{"formula": "amorphous Y37Zr34Te29 oxide", "xc": "ML-r2SCAN meta-GGA", "remark": "a learned potential made the glass", "zero-frequency dielectric constant": 18.8}
{"formula": "amorphous Si40La39Ca21 oxide", "xc": "ML-r2SCAN meta-GGA", "remark": "a learned potential made the glass", "zero-frequency dielectric constant": 14.2}